ML estimates for real and hypothetical materials.

At the ML-r2SCAN with HSE06 band edges level, BaSi6/Si(111), with interfacial As (remark: this method failed a lab check) shows an electron barrier height of 0.5 eV.
According to ML-r2SCAN with hybrid band edges, the a-B0.7Hf0.3O1.2N0.3–GaN interface (remark: a learned potential made the glass; this method failed a lab check) has a conduction band lineup (B0.7Hf0.3O1.2N0.3 measured from GaN) of 3.0 eV.
At the ML-TASK level, MgBeO2 in I-42d shows an estimated E_gap of 7.2 eV.
At the ML-r2SCAN+rVV10 level, Ti3AuSb5 in P21/m shows an incompressibility of 93 GPa.